{"compound": "K2Al2Se3H", "space_group": "C2", "system": "aluminum-on-potassium antisite, optimal growth conditions for forming the defect", "method": "ML-r²SCAN with HSE06 band edges", "remark": "further charges may be stable", "formation energy with Fermi level at valence band top (charge +2) [eV]": -0.32}
{"compound": "ScGe3N5", "space_group": "P63/m", "system": "missing scandium atom, optimal growth conditions for forming the defect", "method": "ML-r²SCAN with HSE06 band edges", "remark": "further charges may be stable", "formation energy with Fermi level at valence band top (charge +2) [eV]": 4.76}
{"compound": "Y2O3", "space_group": "Pnma", "system": "N on O's site, in the growth that favours it most", "method": "ML-r²SCAN with HSE06 band edges", "remark": "further charges may be stable", "formation energy with Fermi level at valence band top (charge +2) [eV]": -1.30}
{"compound": "ScOF", "space_group": "P21/c", "system": "Se on F's site, in the growth that favours it most", "method": "ML-r²SCAN with HSE06 band edges", "remark": "further charges may be stable", "formation energy with Fermi level at valence band top (charge +2) [eV]": -1.15}
{"compound": "Mg2Si2Sb3P", "space_group": "C2", "system": "Si on Mg's site, in the growth that favours it most", "method": "ML-r²SCAN with HSE06 band edges", "remark": "further charges may be stable", "formation energy with Fermi level at valence band top (charge +2) [eV]": 0.23}
{"compound": "rhombohedral SmOF", "system": "tellurium atom occupying a fluorine lattice site, optimal growth conditions for forming the defect", "method": "ML-r²SCAN with HSE06 band edges", "remark": "further charges may be stable", "formation energy with Fermi level at valence band top (charge +2) [eV]": -0.57}
{"compound": "AlBO3", "space_group": "Pnma", "system": "oxygen-on-boron antisite, optimal growth conditions for forming the defect", "method": "ML-r²SCAN with HSE06 band edges", "remark": "further charges may be stable", "formation energy with Fermi level at valence band top (charge +2) [eV]": 2.47}
{"compound": "RbGdMo2O8", "space_group": "Pbcn", "system": "gadolinium-on-molybdenum antisite, optimal growth conditions for forming the defect", "method": "ML-r²SCAN with HSE06 band edges", "remark": "further charges may be stable", "formation energy with Fermi level at valence band top (charge +2) [eV]": 0.82}
{"compound": "LaGaO3", "space_group": "Pnma", "system": "nitrogen atom occupying an oxygen lattice site, optimal growth conditions for forming the defect", "method": "ML-r²SCAN with HSE06 band edges", "remark": "further charges may be stable", "formation energy with Fermi level at valence band top (charge +2) [eV]": -0.14}
{"compound": "CdS", "space_group": "F-43m", "system": "interstitial sulfur, optimal growth conditions for forming the defect", "method": "ML-r²SCAN+rVV10 with HSE06 band edges", "remark": "further charges may be stable", "formation energy with Fermi level at valence band top (charge +2) [eV]": 0.77}
{"compound": "MoTe2", "space_group": "P63/mmc", "system": "Co on Mo's site, in the growth that favours it most", "method": "ML-r²SCAN+rVV10 with HSE06 band edges", "remark": "further charges may be stable", "formation energy with Fermi level at valence band top (charge +2) [eV]": 1.58}
{"compound": "SrBi6O4(PO4)4", "space_group": "P-1", "system": "Li on Bi's site, in the growth that favours it most", "method": "ML-r²SCAN with HSE06 band edges", "remark": "further charges may be stable", "formation energy with Fermi level at valence band top (charge +2) [eV]": 1.61}
{"compound": "Al2S3", "space_group": "P3m1", "system": "interstitial aluminum, optimal growth conditions for forming the defect", "method": "ML-r²SCAN with HSE06 band edges", "remark": "further charges may be stable", "formation energy with Fermi level at valence band top (charge +2) [eV]": -1.71}
{"compound": "Cu2GeS3", "space_group": "Cmc21", "system": "interstitial germanium, optimal growth conditions for forming the defect", "method": "ML-r²SCAN with HSE06 band edges", "remark": "further charges may be stable", "formation energy with Fermi level at valence band top (charge +2) [eV]": 2.19}
{"compound": "SrSnO3", "space_group": "Pnma", "system": "interstitial oxygen, optimal growth conditions for forming the defect", "method": "ML-r²SCAN with HSE06 band edges", "remark": "further charges may be stable", "formation energy with Fermi level at valence band top (charge +2) [eV]": 1.86}
{"compound": "Na2Al2TeS3", "space_group": "C2", "system": "tellurium-on-sulfur antisite, optimal growth conditions for forming the defect", "method": "ML-r²SCAN with HSE06 band edges", "remark": "further charges may be stable", "formation energy with Fermi level at valence band top (charge +2) [eV]": -0.23}